Estimates, from a fitted model

Table. ML-estimated bandgap [eV].
Al0.97In0.03P | 2.49
Y0.8Sc0.2CuO3 (P6_3cm, no. 185) | 1.55
Rb3Y0.99Ce0.01P2O8 | 7.37
Pb3P1.7Ge0.3S8 | 2.34
Al0.13In0.87As | 0.68
Li1 Nd1 S2 | 2.97
AlSbTe0.15 | 1.56
Cd0.3Mn0.7SbS2Br | 1.80
Cd4P1.9Sb0.1Cl3 | 2.22
Si0.7P0.3 | 1.10
CrGaHgS4 | 1.77
CuTi1.7Sn0.3S4 | 0.38
In0.1Ga0.94As0.06N0.9 | 2.39
I4 Pb1 | 1.64
Li2 O6 Se1 Si1 | 5.45
Al0.29Ga0.71N | 4.01
Rb2Ho3Hg3I17 | 2.56
Rb3Tl2HO3 | 2.34
Rb4 Se15 Zr3 | 1.82
Cr1 Sb2 Te4 | 0.19
Fe1 Li1 O3 Rb2 | 2.70
Lu0.995Sm0.005PO4 | 8.66
Ba0.37Sr0.63TiO3 | 3.36
In1.7Cu0.16Se2.84 | 1.28
ZnOP0.072As0.008 | 3.21
KZn4In5S12 | 2.64
O0.1C0.9 | 2.13
LiBrO2 | 3.26
Pd1 S4 Se2 Ta2 | 0.76
Sr0.8Mg0.2Cl2 (Pnnm, no. 58) | 7.33
O3 S1 W1 | 2.56
BaMg2As0.8P1.2 | 1.67